Predictions of a model fitted to DFT for known or invented materials (not simulated directly).

Formula  Symmetry  Theory  Electron Fröhlich coupling constant
SiNi12Ge3S20  P21  ML-r2SCAN meta-GGA  0.28